Estimates, from a fitted model

# ML-estimated band gap [electronvolts]; ML-estimated enthalpy of formation [eV/atom]
Ba4Li0.75Nb3Ag0.25O12 3.56 -3.1
Ag5RbTe3 0.61 -0.34
BaTe0.8Se0.2S3 2.15 -1.1
Ba2SiTe2S2 2.42 -1.6
P2/c MgTeO4 3.90 -1.9
Cs0.8Na0.2BiCdTe3 0.79 -0.56
P21/c Na3P7 2.01 -0.36
EuCa2SbO6 3.03 -2.9
KHgSBr 2.90 -1.0
Cmmm Ce2Cl0.95F0.05CN3 2.79 -1.6
Au2K2P2Te6 1.11 -0.35
SrGeS2 2.22 -1.4
Ca0.1Sr1.9CeIrO6 0.88 -2.7
C2/m Eu0.01Ta2Pd0.99S6 0.80 -0.9
CaCeS3 2.10 -2.3
ZnS0.89Se0.11 3.34 -1.0
CsPbI2.88Br0.12 1.81 -1.1
CuI0.97In0.03S2 1.86 -0.18
CdNa2GeSe4 2.38 -0.8
Ba2As0.38Bi1.62S5 1.45 -1.3
Zn0.9Hg0.1S 2.86 -0.9
Zn0.3Be0.7Bi2O6 1.76 -1.3
DyCeO3 2.83 -3.9
K1.94Cs0.06TeI6 1.41 -0.8